Estimates for ideal, clean interfaces

1. R-3m LaSb5O12(10-14) on Fm-3m Cs2SnCl6(110): ML-predicted r2SCAN+rVV10 ideal work of separation (W<sub>sep</sub>) 0.35 J/m²
2. cubic CsH (100) on rock-salt MgO (100): ML-predicted r2SCAN+rVV10 ideal work of separation (W<sub>sep</sub>) 0.28 J/m²